Surrogate-model predictions

- diamond (C), Be in an interstitial position paired with a substitutional Pt dopant (Be_i–Pt_C): ML-predicted hybrid DFT (HSE06) pair binding energy (Pt_C[+1] + Be_i[+1] ⇌ (Pt_C-Be_i)[+2], > 0 is attractive) 0.27 eV
- monoclinic ZrO2 [P21/c], Ni on Zr's site next to Y on Zr's site: surrogate hybrid DFT (HSE06) pair binding energy (Ni_Zr[+1] + Y_Zr[−1] ⇌ (Ni_Zr-Y_Zr)[0], > 0 is attractive) 0.73 eV
- diamond cubic Si [Fd-3m], Se on Si's site next to interstitial Na: estimated hybrid DFT (HSE06) pair binding energy (EF at midgap, > 0 is attractive) 0.15 eV
- CaF2 [Fm-3m], Au migration by the interstitial mechanism, fluorite-type, charge +1: ML-predicted DFT (r2SCAN) migration barrier 1.34 eV
- CuAu-I ordered In0.5Ga0.5As [P-4m2, no. 115], substitutional Si impurity at the As site paired with a substitutional Be impurity at the Ga site (Si_As–Be_Ga), an ordered alloy: ML-predicted hybrid DFT (HSE06) (remark: shallow levels aren't counted) charge-state transition level (−2/−1) referenced to the VBM 0.35 eV
- wurtzite AlN, substitutional Zr impurity at the Al site paired with a substitutional P impurity at the Al site (Zr_Al–P_Al): ML-hybrid DFT (HSE06) pair binding energy (P_Al[−2] + Zr_Al[−1] ⇌ (P_Al-Zr_Al)[−3], > 0 is attractive) 1.51 eV
- 4H-SiC, Cu in an interstitial position paired with a substitutional F impurity at the C site (Cu_i–F_C): estimated hybrid DFT (HSE06) pair binding energy (F_C[+1] + Cu_i[+1] ⇌ (F_C-Cu_i)[+2], > 0 is attractive) 0.8 eV
- wurtzite zinc monoxide, complex formed by B incorporated on the Zn sublattice and Sb incorporated on the Zn sublattice: estimated hybrid DFT (HSE06) (remark: shallow levels aren't counted) charge-state transition level (+3/+4) referenced to the VBM 1.14 eV
- HfO2 [Pca21], F on O's site next to Li on Hf's site: estimated hybrid DFT (HSE06) pair binding energy (F_O[+1] + Li_Hf[0] ⇌ (F_O-Li_Hf)[+1], > 0 is attractive) 0.71 eV
- zinc-blende InP, substitutional O impurity at the P site paired with a substitutional Ge impurity at the In site (O_P–Ge_In): estimated hybrid DFT (HSE06) (remark: shallow levels aren't counted) charge-state transition level (+1/+2) referenced to the VBM 0.68 eV
- diamond-cubic Ge, Mn in an interstitial position paired with a substitutional Al dopant (Mn_i–Al_Ge): surrogate hybrid DFT (HSE06) (remark: shallow levels aren't counted) charge-state transition level (0/+1) under the CBM 0.22 eV
- ordered Hf0.5Zr0.5O2 [Pc, no. 7], substitutional W impurity at the Hf site paired with a substitutional Al impurity at the Hf site (W_Hf–Al_Hf), an ordered alloy: ML-estimated hybrid DFT (HSE06) pair binding energy (Al_Hf[−1] + W_Hf[−4] ⇌ (Al_Hf-W_Hf)[−5], > 0 is attractive) -0.2 eV
- zinc-blende ZnS, V_S-mediated Ga_S diffusion, +1 charge state: ML-estimated hybrid DFT (HSE06) migration barrier 2.07 eV
- rhombohedral LaAlO3 [R-3c, no. 167], O vacancy paired with a substitutional Nb impurity at the La site (V_O–Nb_La): estimated hybrid DFT (HSE06) (remark: shallow levels aren't counted) charge-state transition level (−1/0) referenced to the VBM 5.01 eV
- beta-Ga2O3, Be in an interstitial position paired with a substitutional In impurity at the Ga site (Be_i–In_Ga): ML-estimated hybrid DFT (HSE06) pair binding energy (neutral pair from neutral constituents, > 0 is attractive) 0.19 eV
- rock-salt MgO, substitutional S impurity at the O site paired with a substitutional Ga impurity at the Mg site (S_O–Ga_Mg): ML-predicted hybrid DFT (HSE06) (remark: shallow levels aren't counted) charge-state transition level (+1/+3) referenced to the VBM 0.04 eV
- corundum Al2O3, interstitial Ru (Ru_i) diffusion, neutral: ML-DFT (r2SCAN) migration barrier 2.16 eV
- SiO2 [P3221], Sb migration by the interstitial mechanism, α-quartz, charge 0: estimated DFT (r2SCAN) migration barrier 0.65 eV
- rutile SnO2 [P42/mnm], As on O's site next to interstitial K: ML-predicted hybrid DFT (HSE06) pair binding energy (EF at midgap, > 0 is attractive) -0.02 eV
- tetragonal SrTiO3, interstitial N (N_i) diffusion, +1 charge state: estimated DFT (r2SCAN) migration barrier 1.14 eV
- cubic Y2O3, substitutional N impurity at the O site paired with a substitutional N impurity at the O site (N_O–N_O): ML-hybrid DFT (HSE06) (remark: shallow levels aren't counted) charge-state transition level (+2/+3) referenced to the VBM 2.13 eV
- ZnTe [F-43m, no. 216], Cu in an interstitial position paired with a substitutional Y impurity at the Zn site (Cu_i–Y_Zn): ML-predicted hybrid DFT (HSE06) pair binding energy (Y_Zn[+1] + Cu_i[+1] ⇌ (Y_Zn-Cu_i)[+2], > 0 is attractive) -0.09 eV
- cubic GaP, Cl in an interstitial position paired with a substitutional Zn impurity at the Ga site (Cl_i–Zn_Ga): estimated hybrid DFT (HSE06) pair binding energy (Zn_Ga[−1] + Cl_i[−1] ⇌ (Zn_Ga-Cl_i)[−2], > 0 is attractive) -0.2 eV
- β-Si3N4, interstitial Bi (Bi_i) diffusion, +1 charge state: surrogate DFT (r2SCAN) migration barrier 0.18 eV
- HfSiO4 [I41/amd], N migration by the vacancy mechanism, zircon-type, on O's site, paired with a vacancy of O, charge +3: surrogate DFT (r2SCAN) migration barrier 2.22 eV
- GaAs [F-43m], Nb migration by the interstitial mechanism, zinc-blende, charge +1: ML-hybrid DFT (HSE06) migration barrier 1.49 eV
- orthorhombic NiSi, V_Si-mediated Lu_Si diffusion: surrogate DFT (r2SCAN) migration barrier 2.09 eV
- anatase (TiO2), Be in an interstitial position paired with a substitutional Ni impurity at the Ti site (Be_i–Ni_Ti): surrogate hybrid DFT (HSE06) (remark: shallow levels aren't counted) charge-state transition level (0/+2) referenced to the VBM 1.34 eV
- AlAs [F-43m], Au migration by the interstitial mechanism, zinc-blende, charge +1: surrogate hybrid DFT (HSE06) migration barrier 0.41 eV
- hexagonal GaN, substitutional Ti impurity at the Ga site paired with a substitutional F impurity at the N site (Ti_Ga–F_N): estimated hybrid DFT (HSE06) pair binding energy (F_N[0] + Ti_Ga[0] ⇌ (F_N-Ti_Ga)[0], > 0 is attractive) 0.62 eV
- zinc-blende CdTe, interstitial Sb (Sb_i) diffusion, -1 charge state: surrogate hybrid DFT (HSE06) migration barrier 0.68 eV
- zinc-blende Si0.5Ge0.5, Si vacancy paired with a substitutional Mg impurity at the Ge site (V_Si–Mg_Ge), an ordered alloy: ML-hybrid DFT (HSE06) pair binding energy (Mg_Ge[−2] + V_Si[+1] ⇌ (Mg_Ge-V_Si)[−1], > 0 is attractive) 1.8 eV